formula & space group & case & theory & ionisation energy [eV] \\
\hline
germanium(IV) selenide(010) slab & No. 72 & from the bulk band edges & ML-HSE06 hybrid DFT & 6.30 \\
Ca₂BN₂F(001) slab & No. 62 & from the bulk band edges & ML-HSE06 hybrid DFT & 5.57 \\
La₂ZnO₄(001) slab & No. 64 & from the bulk band edges & ML-HSE06 hybrid DFT & 5.48 \\
CaZnP(001) slab & No. 12 & from the bulk band edges & ML-HSE06 hybrid DFT & 3.10 \\